Source of all values: a machine-learned model estimating the named method's output, not calculations or measurements. Some random noise has been added.

Question: For an interface holding 7.5 atoms of C per square nanometre between Sn(100) and ruthenium diboride-type OsB2(210) (remark: not checked against measurements), what is the interfacial work of separation in surrogate r2SCAN? Answer: about 0.9 J/m2.
Turning to an interstitial Al atom and Br on the C sublattice on neighbouring sites in diamond, the surrogate HSE06 neutral complex binding energy amounts to about 0.9 eV.
For the pairing energy (isolated neutral defects minus neutral pair, positive if bound) for the nearest-neighbour pair of Be substituting for Si and the C_i defect in Si, the surrogate HSE06 value is 2.1 eV.
In surrogate r2SCAN, the dopant segregation energy (positive if the dopant prefers the semiconductor interior to every interface site) associated with the Pt_i defect at the interface that Si(001) forms with WGe2 (remark: an idealized interface) is about -1.8 eV.
For a complex of one vacancy and one S and three Al on adjoining lattice sites in Si (Fd-3m), the surrogate HSE06 total neutral-cluster binding energy is 6.4 eV.
The table lists the surrogate r2SCAN dopant segregation energy for a single Pd interstitial at the Si(001) face beneath a layer of amorphous HfSiO4 (remark: an idealized interface; a learned potential made the glass) as 0.07 eV.
The surrogate r2SCAN+rVV10 value of the work of separation (relaxed, with the impurity staying on whichever surface gives the lower energy) for a layer of Ru(0001) on a substrate of B-type pentoxide-type Nb2O5(111) with S at 11.9 atoms per nm² sandwiched between them (remark: this method failed a lab check: a work of adhesion's change between two substrates) is 0.5 J/m².
As for the Na(110)-on-TaN-ended ε-TaN-type TaN(0001) interface carrying a sheet density of 7.5e14 F atoms per cm² (remark: this method has passed no lab check, and failed one on pairs that react), the work of separation after relaxation with surrogate r2SCAN+rVV10 comes out at about 1.59 J/m2.
Result for PdTe on Si(111) with interstitial Sc at the interface (remark: an idealized interface), surrogate r2SCAN level, segregation energy (dopant energy at the best interface site minus that inside the semiconductor): -3.5 eV.
For the Fe_i defect bound to a complex of one vacancy and four Zn on adjoining lattice sites in Si, the sequential binding energy (energy with which the preformed neutral cluster holds one further neutral interstitial) expected from surrogate HSE06 is about 2.3 eV.
Density functional theory with surrogate HSE06 puts the neutral-interstitial binding energy for germanium containing one Ni atom in an interstitial position attached to a vacancy with one P on neighbouring lattice sites at 3.2 eV.
Our surrogate HSE06 estimate of the pairwise binding energy for the N_i defect and Ga on the Sn sublattice side by side in SnO2 (P42/mnm) (remark: all defects neutral) is 1.50 eV.
Result for CuAu(101) bonded to MoO2(-101) (tugarinovite structure) with an amount of Al equivalent to 0.56 ML in between (remark: not checked against measurements), surrogate r2SCAN level, relaxed separation work: about 1.61 J/m2.
For reference, the surrogate r2SCAN+rVV10 work of separation for Sc(0001)/TaN-ended ε-Fe2N-type Ta2N(11-21) with B at a dose of 1.2e15 cm^-2 between film and substrate (remark: this method has passed no lab check, and failed one on pairs that react) is 4.0 J/m².
For a system consisting of the Sb_O substitutional defect immediately neighbouring Hf at an interstitial site in β-Ga2O3, the surrogate HSE06 complex binding energy (sum of the two neutral formation energies minus that of the neutral pair) is 1.39 eV.
Modelling the Al_i defect next to Be substituting for Ti in rutile TiO2 with surrogate HSE06, one finds that the pair stabilization energy (energy saved by combining two neutral defects into a neutral complex) is 5.40 eV.
